crystal & symmetry & case & method & result \\
\hline
hexagonal Sn$_{4}$Ga$_{2}$AsN (10$\bar{1}$1) & No. 174 & - & an ML model of the study of adsorption in HSE06+D4 (starting from r2SCAN's structures) & NH$_{3}$ adsorption energy (HSE06+D4) -1.0 eV \\
Ag2ZrTeO6 & R-3 & (11-23) surface & an ML model of the study of adsorption in HSE06 (starting from r2SCAN's structures) & energy of adsorption of H$_{2}$O from the Heyd–Scuseria–Ernzerhof (HSE06) functional -0.9 eV \\
rhombohedral Pt$_{8}$Pd$_{6}$MoTa (01$\bar{1}$5) & No. 166 & - & ML-r2SCAN & meta-GGA (r2SCAN) adsorption energy for *O -0.8 eV \\
tetragonal Mn$_{5}$V$_{4}$Nb (100) & No. 123 & - & ML-r2SCAN & meta-GGA (r2SCAN) adsorption energy for *H -0.8 eV \\
ZnCoSn2Ru4 & R3 & (2-1-13) surface & ML-RPBE & RPBE-calculated hydrogen adsorption energy ΔE_H* -0.6 eV \\
monoclinic ordered La$_{2}$Zn$_{0.5}$Cd$_{0.5}$NiS$_{5}$ (31$\bar{1}$) & No. 8 & - & ML-RPBE & ΔE$_{ads}$(OH) at the RPBE level -0.1 eV \\
Hf4SnS8 & R-3m & (0001) surface & an ML model of the study of adsorption in HSE06+D4 (starting from r2SCAN's structures) & H* adsorption energy ΔE$_{ads}$ (hybrid DFT, HSE06+D4) 0.4 eV \\
orthorhombic NpCrAgS$_{4}$ (110) & No. 74 & - & an ML model of the study of adsorption in HSE06 (starting from r2SCAN's structures) & H adsorption energy (HSE06) -0.1 eV \\